Surrogate-model predictions

{"compound": "tetragonal PrOBr(001)/cubic Ge(110) junction", "method": "ML-r²SCAN+rVV10", "interface separation energy [J m⁻²]": 0.23}
{"compound": "P4/mbm V3B2(100) on Pnnm PtGe2(010)", "method": "ML-r²SCAN+rVV10", "interface separation energy [J m⁻²]": 4.53}
{"compound": "Fm-3m Al(111) on Fd-3m Ti2C(111)", "method": "ML-r²SCAN+rVV10", "interface separation energy [J m⁻²]": 3.7}
{"compound": "cubic HfB₁₂(110)/tetragonal CoSn₂(101) junction", "method": "ML-r²SCAN+rVV10", "interface separation energy [J m⁻²]": 2.6}
{"compound": "rock-salt PaAs(100)/cubic InSb(100) junction", "method": "ML-r²SCAN+rVV10", "remark": "this method failed a lab check: work of separation", "interface separation energy [J m⁻²]": 1.03}
{"compound": "tetragonal CdSnAs₂(110)/δ-ZnCl₂(010) junction", "method": "ML-r²SCAN+rVV10", "interface separation energy [J m⁻²]": 0.57}
{"compound": "tetragonal CuAl₂(110)/cubic Ir(111) junction", "method": "ML-r²SCAN+rVV10", "interface separation energy [J m⁻²]": 5.01}
{"compound": "cubic MgSe₂(110)/trigonal BeF₂(10-11) junction", "method": "ML-r²SCAN+rVV10", "interface separation energy [J m⁻²]": 1.03}